Estimates, from a fitted model

For each compound: ML-estimated forbidden gap [electronvolts]; ML-estimated thermal conductivity [W/mK]
Os0.9Ru0.1S2 = 1.83 15.9
Rb$_{2}$AgBi$_{0.2}$Lu$_{0.8}$Cl$_{6}$ = 3.79 0.448
Zn$_{3}$Cd$_{10}$Te$_{3}$Se$_{10}$ = 1.66 2.25
Ca2Te2Br2O5 = 3.94 1.42
Ca$_{3}$Al$_{2}$In$_{2}$AsP$_{5}$ = 1.64 2.44
AgBa$_{2}$AlTe$_{4}$ = 1.74 0.68
Li$_{2}$SrSnTe$_{4}$ = 1.13 1.02
Y$_{20}$Mo$_{12}$Cl$_{4}$O$_{63}$ = 3.10 2.68
AgBiO$_{0.04}$P$_{2}$S$_{5.96}$ = 1.70 0.85
BaTa$_{2}$MnB$_{2}$O$_{10}$ = 2.98 2.25
N$_{0.15}$C$_{0.85}$ = 2.74 69
K$_{3}$Ta$_{1.7}$V$_{0.3}$NbO$_{9}$ = 3.12 4.56
Cu(SH)$_{2}$ = 2.29 3.46
mercury(II) phosphide = 0.66 2.88
CsHf$_{1.1}$W$_{0.9}$O$_{6}$ = 3.56 1.95
Na$_{0.92}$Cs$_{0.08}$SnN (P6$_{3}$mc) = 1.48 3.56